Estimated by a model fitted to DFT

4H-SiC, N replacing a C atom paired with Y replacing a Si atom; ML-predicted HSE06; complex binding energy for total charge +1: 1.06 eV
YF3 [Pnma], migration of interstitial arsenic, orthorhombic, charge +3; surrogate r2SCAN; diffusion barrier: 1.7 eV
diamond (C), Mg_C-Cr_i complex; surrogate HSE06; binding energy evaluated at the conduction band's bottom: 2.14 eV
bixbyite Y2O3, Te on O's site next to a vacancy of Y; surrogate HSE06; binding energy (positive if they attract) (Te_O(+2) + v_Y(0) → Te_O–v_Y(+2)): 5.68 eV
silicon, extra Li atom between lattice sites directly beside the F interstitial; estimated HSE06; binding energy (positive if they attract) (between neutral defects): 1.57 eV
romarchite (tin(II) oxide), yttrium-on-tin substitution complexed with a vanadium interstitial; estimated HSE06; E_bind (Y_{Sn}^+ + vanadium_{i}^+ ⇌ (Y_{Sn}–vanadium_{i})^2+, isolated defects minus complex): -0.01 eV
hafnon (HfSiO4), complex of a Fe_Si substitution and a V_Si vacancy; estimated HSE06; association energy for Fe_Si(-1) + v_Si(-3) → Fe_Si–v_Si(-4): -0.34 eV
2H-WSe2 [P63/mmc], one Sc atom in place of a host W atom with Zn occupying one W site as its nearest neighbour; estimated HSE06 (remark: shallow levels aren't counted); position of the 0/-1 level above the VBM: 0.42 eV